Machine-learning estimates, not calculations

At the ML-predicted HSE06 level, As on B's site next to Na on B's site in cubic BAs [F-43m] shows a binding energy in the neutral charge state of 2.15 eV. At the ML-predicted HSE06 level, substitutional Si on the W sublattice paired with Ta in place of one W atom in bulk 2H-WS2 shows a neutral complex dissociation energy of -0.01 eV. At the surrogate HSE06 level, Re in interstitial configuration with charge +3 in bixbyite In2O3 shows a hopping barrier for long-range diffusion of 1.93 eV. At the estimated HSE06 level, the Sc-on-Ga substitution directly beside the Ga interstitial in beta-Ga2O3 shows an association energy for Sc_Ga(0) + Ga_i(+3) → Sc_Ga–Ga_i(+3) of 0.37 eV.